Machine-learning estimates, not calculations

[surrogate HSE06] alpha-quartz GeO2 [P3_121], silver on the germanium site neighboring silicon on the oxygen site (Ag_{Ge}–Si_{O}) (remark: shallow levels aren't counted): double donor level (+/2+) above E_v = 2.1 eV
[ML-HSE06] 2H-WSe2 [P63/mmc], B on W's site next to Cl on Se's site: binding energy for (B_{W}–Cl_{Se})[0] from B_{W}[-] + Cl_{Se}[+] (energy cost of separating the pair) = 0.93 eV
[ML-estimated HSE06] zircon-type HfSiO4, lutetium on the silicon site neighboring a nitrogen interstitial (Lu_{Si}–N_{i}): binding energy for E_F at the VBM (energy cost of separating the pair) = 0.36 eV
[ML-estimated HSE06] bixbyite In2O3, gallium on the oxygen site neighboring the oxygen vacancy (Ga_{O}–V_{O}) (remark: shallow levels aren't counted): transition level (+/3+) above E_v = 1.52 eV
[ML-HSE06] monoclinic ZrO2 [P2_1/c], boron on the zirconium site neighboring the zirconium self-interstitial (B_{Zr}–Zr_{i}): binding energy for (B_{Zr}–Zr_{i})[-] from B_{Zr}[-] + Zr_{i}[0] (energy cost of separating the pair) = 2.72 eV
[ML-HSE06] monoclinic Ga2O3, beryllium on the gallium site neighboring a fluorine interstitial (Be_{Ga}–F_{i}): binding energy for neutral defects (energy cost of separating the pair) = 0.99 eV
[ML-estimated HSE06] c-Si, chromium interstitial neighboring an iron interstitial (Cr_{i}–Fe_{i}): binding energy for (Cr_{i}–Fe_{i})[2+] from Cr_{i}[+] + Fe_{i}[+] (energy cost of separating the pair) = 0.14 eV
[ML-predicted HSE06] rutile (TiO2), aluminum on the titanium site neighboring arsenic on the oxygen site (Al_{Ti}–As_{O}) (remark: shallow levels aren't counted): transition level (2+/4+) above E_v = 1.91 eV
[ML-predicted HSE06] sapphire (Al2O3), molybdenum on the aluminum site neighboring a potassium interstitial (Mo_{Al}–K_{i}) (remark: shallow levels aren't counted): double acceptor level (2-/-) above E_v = 7.67 eV
[ML-estimated r2SCAN] hexagonal SiC [P6_3mc], Ru_{i} migration, 4H, charge state +1: migration barrier = 2.29 eV
[surrogate HSE06] orthorhombic HfO2 [Pca2_1], carbon on the hafnium site neighboring calcium on the hafnium site (C_{Hf}–Ca_{Hf}): binding energy for (C_{Hf}–Ca_{Hf})[2-] from C_{Hf}[0] + Ca_{Hf}[2-] (energy cost of separating the pair) = 0.73 eV
[ML-estimated HSE06] wurtzite ZnO, carbon on the oxygen site neighboring iron on the zinc site (C_{O}–Fe_{Zn}) (remark: shallow levels aren't counted): donor level (0/+) above E_v = 1.41 eV
[ML-HSE06] rutile SnO2, cadmium on the tin site neighboring a cobalt interstitial (Cd_{Sn}–Co_{i}): binding energy for (Cd_{Sn}–Co_{i})[2+] from Cd_{Sn}[0] + Co_{i}[2+] (energy cost of separating the pair) = 1.85 eV
[ML-estimated r2SCAN] cubic ZnTe [F-43m], Pt_{i} migration, zinc-blende, charge state +2: migration barrier = 0.84 eV
[estimated HSE06] zinc-blende GaAs [F-43m], F on As's site next to interstitial C: binding energy for (F_{As}–C_{i})[-] from F_{As}[0] + C_{i}[-] (energy cost of separating the pair) = 1.9 eV
[ML-predicted HSE06] wurtzite AlN [P6_3mc], manganese on the aluminum site neighboring the nitrogen self-interstitial (Mn_{Al}–N_{i}) (remark: shallow levels aren't counted): acceptor level (-/0) above E_v = 2.77 eV